Machine-learning estimates, not calculations

Compound, Symmetry, System, Method, Remark, Result
bixbyite Y2O3, -, nearest-neighbor pair of substitutional antimony on the yttrium sublattice and substitutional carbon on the oxygen sublattice, ML-HSE06, shallow levels aren't counted, 0/-2 level below the conduction band minimum 1.51 eV
2H-MoS2, -, one Ag atom in place of a host Mo atom next to the Li-on-Mo substitution, surrogate HSE06, shallow levels aren't counted, distance of the -1/-2 level below the conduction band 0.69 eV
beta-Si3N4, -, nearest-neighbour pair of the Zr-on-Si substitution and B substituting for Si, estimated HSE06, shallow levels aren't counted, ε(0/-1) measured down from the conduction band edge 4.87 eV
zinc-blende GaAs, F-43m, O at a site normally held by As adjacent to one K atom in place of a host Ga atom, ML-HSE06, shallow levels aren't counted, 0/-1 level below the conduction band minimum 1.05 eV
"crystalline InGaZnO4, with Ga and Zn ordered in rows", -, one Ti atom in place of a host In atom immediately neighbouring Se substituting for O, surrogate HSE06, shallow levels aren't counted, transition level below conduction band (+3/+1) 2.4 eV
HfZrO4, Pc, "C at a Zr site next to substitutional Si on the Zr sublattice, an ordered alloy", surrogate HSE06, shallow levels aren't counted, transition level below conduction band (0/-2) 1.21 eV
diamond cubic Si, Fd-3m, vacancy of Si next to interstitial Fe, ML-HSE06, shallow levels aren't counted, distance of the 0/-1 level below the conduction band 0.33 eV
cubic In2O3, -, interstitial Li with Fe occupying one In site as its nearest neighbour, estimated HSE06, shallow levels aren't counted, energy of the +1/0 transition below the conduction band bottom 0.7 eV
α-CaF2, -, Zr replacing a Ca atom paired with a H interstitial, estimated HSE06, shallow levels aren't counted, +1/0 thermodynamic level below the CBM 1.6 eV
4H-SiC, -, H_Si-N_C pair, ML-HSE06, shallow levels aren't counted, distance of the 0/-1 level below the conduction band 1.99 eV
θ-Al2O3, -, single Sc atom replacing Al paired with Hf on the Al sublattice at nearest-neighbour distance, estimated HSE06, shallow levels aren't counted, E_C − ε(+1/0) 1.18 eV
α-quartz GeO2, P3121, Na at a Ge site next to Ti on the Ge site, ML-estimated HSE06, shallow levels aren't counted, ε(-1/-2) measured down from the conduction band edge 2.4 eV